Approximate values: calculated results with some random noise added.

The (+1/−1) charge transition level above the VBM for an O interstitial next to an interstitial H atom in β-Ga2O3, according to approximate HSE06, is about 3.0 eV.
If you need the (+2/0) charge transition level above the VBM for a Zr dopant on an Y site next to a Si dopant on an Y site in cubic Y2O3, approximate r²SCAN gives 3.53 eV.
We consider a Si dopant on an Y site next to a Hf dopant on an Y site in bixbyite Y2O3, for which the approximate r²SCAN (−1/−2) charge transition level above the VBM is 4.96 eV.
Result for an interstitial Cu atom next to an In dopant on a Hf site in baddeleyite-type HfO2, approximate PBE0 level, (+2/+1) charge transition level above the VBM: about 1.50 eV.
Note on Ca on Hf's site next to N on O's site in monoclinic HfO2 (P21/c) (remark: the host may rearrange around Ca_Hf–N_O(+5); Ca_Hf–N_O(+5) may not be converged; the host may rearrange around Ca_Hf–N_O(+4); Ca_Hf–N_O(+4) may not be converged): (+5/+4) charge transition level above the VBM with approximate PBE0 is 0.8 eV.
Modelling an Y dopant on a Zr site next to a Ta dopant on a Hf site in HfZrO4 (Pc, ordered alloy) (remark: some electrons of Ta_Hf–Y_Zr(-4) may be the host's own; some electrons of Ta_Hf–Y_Zr(-5) may be the host's own; Ta_Hf–Y_Zr(-5) may not be converged) with approximate PBE0, one finds that the (−4/−5) charge transition level above the VBM is about 6.0 eV.
The table lists the approximate r²SCAN (0/−1) charge transition level above the VBM for a missing O atom next to a Sc dopant on a Hf site in baddeleyite-type HfO2 as about 3.38 eV.
Approximate HSE06 | a missing Al atom next to a C dopant on an Al site in α-Al2O3 (R-3c) | (+1/0) charge transition level above the VBM | 1.04 eV
The approximate r²SCAN value of the (−1/−2) charge transition level above the VBM for C on N's site next to a vacancy of N in wurtzite AlN (P63mc) is about 5.20 eV.
System: a Li dopant on a Zn site next to a Ga-on-Zn antisite defect in InGaZnO4 (P2/m, ordered alloy); functional: approximate HSE06; (+1/0) charge transition level above the VBM: about 0.17 eV.
Method: approximate HSE06; property: (+5/+1) charge transition level above the VBM; structure: a Ge dopant on a Zr site next to a Cl dopant on an O site in monoclinic ZrO2 (remark: Cl_O–Ge_Zr(+5) may not be converged; the host may rearrange around Cl_O–Ge_Zr(+5)); value: about 0.71 eV.
For a Nb dopant on a Hf site next to a C dopant on an O site in monoclinic HfO2, the (−2/−3) charge transition level above the VBM at the approximate r²SCAN level of theory is about 5.07 eV.
When a missing Si atom next to a Ge dopant on a Si site in alpha-quartz SiO2 (remark: Ge_Si–v_Si(-1) may not be converged; Ge_Si–v_Si can rearrange into a lower defect) is treated with approximate HSE06, the (0/−1) charge transition level above the VBM is about 3.06 eV.
